None of the values below was calculated or measured; each is a machine-learned estimate of what the named method would yield. Some random noise has been added.

For a vacancy of Ge next to N on Si's site in zinc-blende SiGe (F-43m, an ordered alloy), we find the ML-predicted HSE06 hybrid DFT association energy (neutral pair from neutral constituents, isolated defects minus complex) to be 1.66 eV.
ML-predicted r2SCAN meta-GGA predicts the dopant segregation energy for one Zr atom in an interstitial position at the plane of contact between NbAl₃ and Si (100) (remark: an idealized interface) to be -2.2 eV.
Q: What is the ML-predicted HSE06 hybrid DFT association energy for neutral pair from neutral constituents (positive = bound) for the As-Sc pair (As_{Te}–Scᵢ) in ZnTe (zinc telluride)? A: about 2.70 eV.
We consider an extra Ti atom between lattice sites at an interface site in the Nb₃Ge/Si (111) stack (remark: an idealized interface), for which the ML-predicted r2SCAN meta-GGA dopant segregation energy (best interface site relative to the semiconductor interior, negative if the interface is preferred) is about -2.8 eV.
In the case of Ba_Si-Co_Ge in zinc-blende Si₀.₅Ge₀.₅ (ordered alloy), the E_bind (> 0 is attractive) for neutral pair from neutral constituents from ML-predicted HSE06 hybrid DFT is about 1.8 eV.
For the binding energy (positive if they attract) (between neutral defects) of a Se–Cr defect pair (Se(Te)–Cr(i)) in CdTe, ML-predicted HSE06 hybrid DFT yields about 0.5 eV.
Using ML-predicted HSE06 hybrid DFT, we find that the binding energy E_b (positive means attraction) for neutral pair from neutral constituents for silicon-site tantalum adjacent to copper at an interstitial site in zinc-blende Si0.5Ge0.5 (ordered alloy phase) is 0.6 eV.
The ML-predicted r2SCAN+rVV10 result for the relaxed separation work of the Mo (110)/Sr-terminated SrZrO₃ (101) interface after the addition of Cl at an areal density of 10.4 nm^-2 (remark: this method failed a lab check: a work of adhesion's change between two substrates) is 0.6 J/m2.
ML-predicted r2SCAN meta-GGA relaxed work of separation (impurity left on the energetically preferred surface) for the Ir (001)/ZnO (101̄0) junction incorporating an amount of Si equivalent to 0.86 ML (remark: not checked against measurements): 1.6 J/m2.
For interstitial Cr at the junction of a-Zr₀.₈Sc₀.₂O₁.₉ and Ge (100) (remark: an idealized interface; a learned potential made the glass), the dopant segregation energy (positive if the dopant prefers the semiconductor interior to every interface site) expected from ML-predicted r2SCAN meta-GGA is -1.32 eV.
The ML-predicted HSE06 hybrid DFT binding energy (isolated defects minus complex) for neutral pair from neutral constituents for a pair made of a substitutional Nb dopant and an interstitial S atom in diamond cubic silicon is about 2.8 eV.
For the Sc_i defect at the boundary between SiGe (100) and a film of a-Ti₀.₆Zn₀.₄O₁.₆ (remark: an idealized interface; a learned potential made the glass), the segregation energy (dopant energy at the best interface site minus that inside the semiconductor) at the ML-predicted r2SCAN meta-GGA level of theory is about -5.08 eV.
The ML-predicted r2SCAN meta-GGA value of the relaxed work of adhesion for Pt-terminated PtCoO₂ (0001) coated with Ir (111), with Cl at 0.86 monolayer coverage at the boundary (remark: not checked against measurements) is 1.0 J/m2.
For Bi (0001) on Sc₂O₃ (110) with 5.1 atoms of B per square nanometre trapped beneath the film (remark: not checked against measurements), ML-predicted r2SCAN meta-GGA gives the relaxed work of separation (cost per unit area of detaching the film, with the impurity on the more favourable face) as about 0.33 J/m2.
The short answer is that the ML-predicted HSE06 hybrid DFT pair binding energy (neutral charge states, negative if unbound) for a single Cl atom replacing Se adjacent to a single Ta adatom in MoSe₂ monolayer is 2.19 eV.
Method: ML-predicted r2SCAN meta-GGA; property: work of separation (relaxed, with the impurity staying on whichever surface gives the lower energy); structure: a film of Au (001) on polar orthorhombic hafnia-type ZrO₂ (210) with B at 0.82 monolayer coverage at the interface (remark: not checked against measurements); value: 0.92 J/m2.
